ML estimates for materials that may not exist (not first-principles results)

compound & symmetry & case & method & defect formation energy E$_{form}$ of a closely spaced antisite pair [eV] \\
\hline
Sn$_{2}$Co$_{21}$As$_{6}$ & Fm$\bar{3}$m & Co and Sn on each other's sites, charge: 0 & ML-DFT (r2SCAN) & 0.8 \\
GaPdLa & Pnma & Ga and Pd on each other's sites, charge: 0 & ML-DFT (r2SCAN) & 0.6 \\